Learned estimates of DFT results for possibly hypothetical materials (not simulated directly)

[ML-r2SCAN shifted to the HSE06 gap] triclinic Y₁₇Bi₆SbO₃₆ [P1]: theoretical maximum power conversion efficiency of a 0.5 μm thick solar cell from direct absorption = 0.8 %
[ML-r2SCAN+rVV10, against HSE06's band edges] NbTeSeBr2 [P-1], interstitial H: deepest defect energy level (above the VBM or below the CBM, whichever is closer) = 0.65 eV